Estimates, from a fitted model

For each compound: ML-estimated bandgap [eV]; ML-estimated bulk modulus [GPa]; ML-estimated thermal conductivity k [W m⁻¹ K⁻¹]; ML-estimated electronic dielectric constant
Be0.5Mg0.5O (Fm-3m), 8.6, 180, 34.4, 2.92
K0.11H0.15MnO1.845S0.205, 3.2, 97, 2.22, 3.42
TlInGeO4, 3.3, 69, 1.86, 3.90
Li2In2SnSe6, 2.1, 27.6, 1.75, 6.0
Cd0.8In2.1Cu0.004Ag0.096Te4, 1.0, 27.5, 1.09, 8.5
BaMg2Sb1.94Au0.06, 1.1, 36.7, 3.44, 9.3
GeS0.2Se0.8, 1.2, 37.4, 1.37, 13.3
CuTi0.98Si1.02S4, 0.9, 69, 1.13, 10.8
Sr0.24Pb0.76Se, 0.79, 50.1, 0.96, 15.5
Eu0.97Ca0.03Pd3S4, 0.78, 106, 2.28, 12.7
CsSn0.87Ge0.13Br3, 1.8, 17.0, 0.456, 5.5
P8Cl2O11, 5.2, 12.0, 3.01, 2.97
Ba3Ta2(SeO4)4, 4.3, 48.7, 1.47, 3.62
K2NaInCl6, 4.5, 20.2, 1.01, 2.63
KLuSe2 (R-3m), 3.3, 42.0, 3.01, 5.0
Mn2.96V0.04SeO6, 2.9, 94, 2.15, 3.87
Ba6Er2Si4O17, 6.4, 101, 1.92, 3.28
CsP3O8, 7.6, 27.0, 2.03, 2.36
K0.95Rb0.05BeP3O9, 8.0, 37.7, 1.96, 2.28
Sr3SiSe, 0.9, 36.5, 0.90, 9.5
Cu3NbS3.72Se0.28, 2.5, 44.0, 3.25, 5.7
KC0.1Br0.9, 4.6, 14.9, 1.18, 2.46
BaLaIn0.96Sc0.04O4, 4.1, 115, 1.87, 4.25
Ta2CuP2O11, 2.9, 100, 3.18, 3.38
In3GaAl3Sb7, 0.9, 53, 4.36, 12.3
SrAg2GeSe4, 1.4, 40.6, 0.51, 7.3
K2Pd3S4, 1.6, 25.8, 2.24, 6.4
Ti0.9Pt0.1S2, 0.54, 49.3, 4.13, 16.2
Cs4Ta3Bi3Te2O18, 3.1, 61, 0.76, 4.47
Ba3Nb2S8, 2.0, 41.4, 0.73, 6.6
Ca2Sb2Se7, 1.3, 33.1, 0.79, 8.6
NdPdF7, 2.9, 40.8, 1.61, 2.57